Machine-learning estimates, not calculations

{"formula": "SiGe(110) on top of GdScO3(001)", "xc": "ML-predicted r2SCAN+rVV10", "interfacial work of separation [J/m^2]": 1.99}